ML-r2SCAN+rVV10 predicts that amorphous Y87Sr13 oxynitride with 42% N (remark: a learned potential made the glass) has a density (d) of 4.89 g/cm^3. ML-r2SCAN with HSE06 band edges predicts that VP/ZnTe(110) (remark: this method failed a lab check) has an n-type SBH of 1.20 eV. ML-r2SCAN with HSE06 band edges gives La3In/N-terminated diamond(100) (remark: this method failed a lab check) an n-type SBH of 3.56 eV. ML-HSE06 with spin-orbit coupling predicts that Ti5Se8 (space group P-3m1) has a predicted band gap of 0.00 eV. ML-r2SCAN predicts that V2Be3Si (space group R-3m) has a free-carrier plasma frequency of 2.48 eV. ML-r2SCAN gives crystalline CuTa on amorphous ZrO2 with 2 O/nm² between them (remark: a learned potential made the glass; this method failed a lab check) an effective metal work function of 3.86 eV. ML-r2SCAN+U predicts that Al8Cr3O15 (space group P2/m) has a predicted band gap of 1.22 eV. ML-r2SCAN+rVV10 predicts that glassy (HfO2)0.786(BaO)0.194(Ta2O5)0.02 (remark: a learned potential made the glass) has a formation energy of -3.66 eV per atom. ML-r2SCAN gives CaYNi8C2 (space group P6/mmm) a free-carrier plasma frequency of 2.81 eV. ML-r2SCAN predicts that TiNiP (space group P63/mmc) has an electrical resistivity at 300 K of 49 μΩ-cm. ML-HSE06 gives glassy Ga10Ge18Si7S65 (remark: a learned potential made the glass) a predicted gap without tail states of 2.96 eV. ML-r2SCAN predicts that a (1 2 0)-oriented Ba5C4 surface (space group Pnma) has a work function Φ of 2.27 eV. ML-r2SCAN+rVV10 predicts that a (2 1 0)-oriented YGa11N12 surface (space group Cmc2_1) has a surface formation energy of 1.87 J/m^2. ML-PBEsol predicts that the (10-11) surface of ScYNb4 (space group P-3m1) has a work function Φ of 3.30 eV. ML-r2SCAN+rVV10 with HSE06 band edges predicts that R-3m As(0001) on Pbam Ca2SnO4(111) (remark: this method failed a lab check) has an n-type SBH of 1.41 eV. ML-r2SCAN gives CoRu on an a-SiO2 substrate (remark: a learned potential made the glass) an ideal work of separation with unrelaxed surfaces of 0.84 J/m^2. ML-r2SCAN predicts that RaSr7Cd4W4O24 (space group Pbam) has a bulk modulus B_0 of 129 GPa. ML-r2SCAN gives a neutral P vacancy (VP) in BaZr4P6O24 (space group I4_1/acd) (P-rich) a ΔE_f of 12.96 eV. ML-r2SCAN gives Sr2NdBiO6 (space group C2/m) a high-frequency relative permittivity of 4.24. ML-r2SCAN gives La2Al3Cu6BiS12 (space group Immm) an electron band mass of 0.88 mₑ. ML-r2SCAN+rVV10 with HSE06 band edges predicts that P4/nmm ZrSiS(001) on P2/c ScTaO4(010) (remark: this method failed a lab check) has an n-type SBH of 2.16 eV. ML-r2SCAN predicts that AgMn3Cr8N16 (space group R3m) has a shear modulus μ of 93 GPa. ML-r2SCAN predicts that Mg2ZnN (space group P6_3/mmc) has a mean linear CTE at 300 K of 16.9 ×10⁻⁶ K⁻¹. ML-r2SCAN+rVV10 with HSE06 band edges predicts that the interface between Pd(001) and wolframite-structured MgWO4(−111) has an n-type SBH of 1.28 eV. ML-r2SCAN gives a (2 0 1)-oriented ScNa5 surface (space group Cmmm) a work function Φ of 2.81 eV. ML-r2SCAN predicts that C7H6Cl4N2O2 (space group Cc) has a bulk modulus B_0 of 11.3 GPa. ML-r2SCAN gives a (1 0 0)-oriented TbDyC4 surface (space group C2/m) a sulfur adsorption energy calculated with the r²SCAN functional of -1.61 eV. ML-r2SCAN gives K8Zn3Sc4TiF28 (space group Pm) a predicted band gap of 0.96 eV. ML-r2SCAN gives largely disordered La3Mg on an a-Al2O3 substrate (remark: a learned potential made the glass; this method failed a lab check) an effective metal work function of 3.28 eV. ML-r2SCAN predicts that BaGa2Se4 (space group P1) has an effective mass (holes) of 1.17 mₑ. ML-HSE06 + SOC predicts that In0.125Al0.875As/Ge on GaAs(001) (remark: this method failed a lab check) has a barrier height for electrons going from In0.125Al0.875As to Ge of -0.07 eV. ML-r2SCAN+rVV10 predicts that two-layer TcSeTe (remark: this method failed a lab check) has a work of separation W_sep of 0.329 J/m^2.